ML estimates (not simulated directly):

At the ML-r2SCAN meta-GGA level, the (01-1) facet of Rb5HfTiMn2NiO10 (P-1, triclinic) shows an ionization potential of 2.0 eV.